ML-r2SCAN, quasi-harmonic to first order gives La2Y3Au2 (space group #12) an αV/3 at 300 K (r2SCAN) of 11 ppm/K. ML-r2SCAN gives Hf3RhPd2Al3 (space group P-62m) an average linear thermal expansion coefficient at 300 K of 9 ppm/K. ML-r2SCAN, quasi-harmonic to first order predicts that Zr2CN (space group #166) has an αV/3 at 300 K (r2SCAN) of 6 ppm/K. ML-r2SCAN gives Ga4Sb3N (space group P-1) an average linear thermal expansion coefficient at 300 K of 8 ppm/K. ML-r2SCAN, quasi-harmonic to first order gives Al3C (space group R-3m) an αV/3 at 300 K (r2SCAN) of 11 ppm/K. ML-r2SCAN predicts that Sr6Sc9Al5P18 (space group #174) has an average linear thermal expansion coefficient at 300 K of 11 ppm/K. ML-r2SCAN+rVV10, quasi-harmonic to first order predicts that Ba9La3Mg6Bi13 (space group P-3m1) has an αV/3 at 300 K (r2SCAN) of 14 ppm/K. ML-r2SCAN, quasi-harmonic to first order gives C12H9NO4 (space group #2) an αV/3 at 300 K (r2SCAN) of 20 ppm/K. ML-r2SCAN, quasi-harmonic to first order predicts that Al21O24N5 (space group #149) has an αV/3 at 300 K (r2SCAN) of 4 ppm/K. ML-r2SCAN, quasi-harmonic to first order predicts that RhTiTe2 (space group #164) has an αV/3 at 300 K (r2SCAN) of 15 ppm/K. ML-r2SCAN gives SrFeGe3 (space group #107) an average linear thermal expansion coefficient at 300 K of 16 ppm/K. ML-r2SCAN, quasi-harmonic to first order predicts that ReSn3Mo7Pd3W (space group #156) has an αV/3 at 300 K (r2SCAN) of 8 ppm/K. ML-r2SCAN, quasi-harmonic to first order gives Ti2SnO5 (space group #61) an αV/3 at 300 K (r2SCAN) of 8 ppm/K. ML-r2SCAN, quasi-harmonic to first order gives CaNi2Si (space group Pmmn) an αV/3 at 300 K (r2SCAN) of 11 ppm/K. ML-r2SCAN gives Zr5Ti3SiN7 (space group #156) an average linear thermal expansion coefficient at 300 K of 8 ppm/K. ML-r2SCAN, quasi-harmonic to first order predicts that BaTe2O7 (space group #19) has an αV/3 at 300 K (r2SCAN) of 9 ppm/K. ML-r2SCAN predicts that Nb2Rh21Ga6 (space group #225) has an average linear thermal expansion coefficient at 300 K of 9 ppm/K. ML-r2SCAN gives Mg5Ta3N8 (space group #12) an average linear thermal expansion coefficient at 300 K of 9 ppm/K. ML-r2SCAN predicts that CaSnB12 (space group #225) has an average linear thermal expansion coefficient at 300 K of 5 ppm/K. ML-r2SCAN+rVV10, quasi-harmonic to first order predicts that Tl2MgTe4 (space group #166) has an αV/3 at 300 K (r2SCAN) of 18 ppm/K. ML-r2SCAN, quasi-harmonic to first order gives Ba16CaMg3B12N24 (space group #10) an αV/3 at 300 K (r2SCAN) of 12 ppm/K. ML-r2SCAN, quasi-harmonic to first order gives Sr5Y3Sb3O9 (space group #20) an αV/3 at 300 K (r2SCAN) of 10 ppm/K. ML-r2SCAN predicts that YBiOSe2 (space group #31) has an average linear thermal expansion coefficient at 300 K of 12 ppm/K. ML-r2SCAN predicts that CuSi2P3 (space group #36) has an average linear thermal expansion coefficient at 300 K of 6 ppm/K. ML-r2SCAN gives Ga7BN8 (space group #8) an average linear thermal expansion coefficient at 300 K of 4 ppm/K. ML-r2SCAN, quasi-harmonic to first order predicts that CaAu2Ge (space group #230) has an αV/3 at 300 K (r2SCAN) of 22 ppm/K. ML-r2SCAN, quasi-harmonic to first order predicts that ZnIn2O4 (space group I41/amd) has an αV/3 at 300 K (r2SCAN) of 7 ppm/K. ML-r2SCAN, quasi-harmonic to first order predicts that Zr3Sc3Ni6C2 (space group #191) has an αV/3 at 300 K (r2SCAN) of 10 ppm/K. ML-r2SCAN predicts that Ga5Ge3 (space group I4/mcm) has an average linear thermal expansion coefficient at 300 K of 21 ppm/K. ML-r2SCAN+rVV10, quasi-harmonic to first order gives TlGa3As2S2 (space group #115) an αV/3 at 300 K (r2SCAN) of 9 ppm/K. ML-r2SCAN, quasi-harmonic to first order predicts that NiIr4 (space group I4/m) has an αV/3 at 300 K (r2SCAN) of 7 ppm/K. ML-r2SCAN, quasi-harmonic to first order gives Nd3S4 (space group #139) an αV/3 at 300 K (r2SCAN) of 9 ppm/K.